| crystal | method | remark | hole barrier from the first layer into the second [eV] |
|---|---|---|---|
| BaHf0.25Ti0.75O3/KNbO3 on CaZr0.75Ti0.25O3(001) | an ML model of a dielectric-dependent hybrid + spin-orbit coupling | this method failed a lab check | -0.06 |
| KTa0.5Nb0.5O3/LaLuO3 on Sr0.5Ca0.5TiO3(001) | an ML model of a dielectric-dependent hybrid + spin-orbit coupling | this method failed a lab check | -0.66 |
| LaAlO3/BiScO3 heterojunction on BiAl0.75Ga0.25O3(001) | an ML model of a dielectric-dependent hybrid + spin-orbit coupling | this method failed a lab check | -1.16 |
| K0.5Ag0.5Nb0.5Sb0.5O3/KNbO3 on LaGa0.25Sc0.75O3(001) | an ML model of a dielectric-dependent hybrid + spin-orbit coupling | this method failed a lab check | -0.12 |
| NaNbO3/PbTiO3 heterojunction on BiAl0.75Ga0.25O3(001) | an ML model of a dielectric-dependent hybrid + spin-orbit coupling | this method failed a lab check | -1.47 |
| BaSn0.25Ti0.75O3/Ca0.5Pb0.5ZrO3 on CaSnO3(001) | an ML model of a dielectric-dependent hybrid + spin-orbit coupling | this method failed a lab check | -1.25 |
| PbTiO3/CaTiO3 on SrTiO3(001) | an ML model of a dielectric-dependent hybrid + spin-orbit coupling | this method failed a lab check | 1.18 |
| β-Al1.25Ga0.75O3/β-Al0.5In0.25Ga1.25O3 on β-Al1.25In0.25Ga0.5O3(010) | an ML model of a dielectric-dependent hybrid + spin-orbit coupling | this method failed a lab check | -0.19 |
| β-Ga<sub>2</sub>O<sub>3</sub>–β-Al<sub>0.75</sub>In<sub>0.5</sub>Ga<sub>0.75</sub>O<sub>3</sub> heterointerface (substrate: β-Al<sub>0.5</sub>In<sub>0.25</sub>Ga<sub>1.25</sub>O<sub>3</sub>(−201)) | an ML model of a dielectric-dependent hybrid + spin-orbit coupling | this method failed a lab check | -0.27 |
| PbHfO3/Ba0.5Pb0.5ZrO3 on GdScO3(001) | an ML model of a dielectric-dependent hybrid + spin-orbit coupling | this method failed a lab check | 0.20 |
| β-Ga<sub>1.25</sub>Al<sub>0.75</sub>O<sub>3</sub>–β-Al<sub>0.75</sub>In<sub>0.5</sub>Ga<sub>0.75</sub>O<sub>3</sub> heterointerface (substrate: β-In<sub>0.25</sub>Ga<sub>1.75</sub>O<sub>3</sub>(−201)) | an ML model of a dielectric-dependent hybrid + spin-orbit coupling | this method failed a lab check | -0.28 |
| SrSnO3/Sr0.5Pb0.5SnO3 on AgTaO3(001) | an ML model of a dielectric-dependent hybrid + spin-orbit coupling | this method failed a lab check | -1.31 |
| β-Al0.5In0.5GaO3/β-AlIn0.25Ga0.75O3 on β-Ga2O3(001) | an ML model of a dielectric-dependent hybrid + spin-orbit coupling | this method failed a lab check | 0.37 |
| LaScO<sub>3</sub>–SrHf<sub>0.25</sub>Zr<sub>0.75</sub>O<sub>3</sub> heterointerface (substrate: LaGa<sub>0.25</sub>In<sub>0.75</sub>O<sub>3</sub>(001)) | an ML model of a dielectric-dependent hybrid + spin-orbit coupling | this method failed a lab check | 0.52 |
| KNbO3/SrHfO3 on BaHf0.75Ti0.25O3(001) | an ML model of a dielectric-dependent hybrid + spin-orbit coupling | this method failed a lab check | 0.73 |
| β-Al<sub>2</sub>O<sub>3</sub>–β-AlGaO<sub>3</sub> heterointerface (substrate: β-Al<sub>0.75</sub>Ga<sub>1.25</sub>O<sub>3</sub>(010)) | an ML model of a dielectric-dependent hybrid + spin-orbit coupling | this method failed a lab check | -0.12 |
| BiYO<sub>3</sub>–SrTi<sub>0.25</sub>Hf<sub>0.75</sub>O<sub>3</sub> heterointerface (substrate: BaHf<sub>0.5</sub>Sn<sub>0.5</sub>O<sub>3</sub>(001)) | an ML model of a dielectric-dependent hybrid + spin-orbit coupling | this method failed a lab check | 1.08 |
| Pb<sub>0.5</sub>Ba<sub>0.5</sub>HfO<sub>3</sub>–Bi<sub>0.5</sub>La<sub>0.5</sub>ScO<sub>3</sub> heterointerface (substrate: PbSnO<sub>3</sub>(001)) | an ML model of a dielectric-dependent hybrid + spin-orbit coupling | this method failed a lab check | -0.22 |
| β-Ga<sub>2</sub>O<sub>3</sub>–β-Ga<sub>1.75</sub>Al<sub>0.25</sub>O<sub>3</sub> heterointerface (substrate: β-Al<sub>0.5</sub>In<sub>0.5</sub>GaO<sub>3</sub>(010)) | an ML model of a dielectric-dependent hybrid + spin-orbit coupling | this method failed a lab check | -0.03 |
| β-In<sub>0.5</sub>Al<sub>0.5</sub>GaO<sub>3</sub>–β-In<sub>0.5</sub>Al<sub>1.5</sub>O<sub>3</sub> heterointerface (substrate: β-Ga<sub>2</sub>O<sub>3</sub>(010)) | an ML model of a dielectric-dependent hybrid + spin-orbit coupling | this method failed a lab check | 0.45 |
| PbSnO<sub>3</sub>–BaZrO<sub>3</sub> heterointerface (substrate: BiIn<sub>0.5</sub>Y<sub>0.5</sub>O<sub>3</sub>(001)) | an ML model of a dielectric-dependent hybrid + spin-orbit coupling | this method failed a lab check | 0.74 |
| β-Al<sub>1.25</sub>In<sub>0.25</sub>Ga<sub>0.5</sub>O<sub>3</sub>–β-Al<sub>0.5</sub>In<sub>0.25</sub>Ga<sub>1.25</sub>O<sub>3</sub> heterointerface (substrate: β-Al<sub>0.25</sub>Ga<sub>1.75</sub>O<sub>3</sub>(010)) | an ML model of a dielectric-dependent hybrid + spin-orbit coupling | this method failed a lab check | -0.24 |
| NaNbO<sub>3</sub>–PbHfO<sub>3</sub> heterointerface (substrate: PbHfO<sub>3</sub>(001)) | an ML model of a dielectric-dependent hybrid + spin-orbit coupling | this method failed a lab check | -0.44 |
| KTaO3/NaSbO3 on BaSn0.25Ti0.75O3(001) | an ML model of a dielectric-dependent hybrid + spin-orbit coupling | this method failed a lab check | 0.35 |